Machine-learning estimates, not calculations

At the surrogate r2SCAN+rVV10 level, Pd(001) on a WSi<sub>2</sub>(110) (molybdenum disilicide structure) substrate (remark: this method has passed no lab check, and failed one on pairs that react) shows an ideal work of separation of 4.37 J m⁻².
At the surrogate r2SCAN+rVV10 level, the FeNi(100) [P4/mmm]/MoGe<sub>2</sub>(001) [Pnma] interface shows an ideal work of separation of 3.65 J m⁻².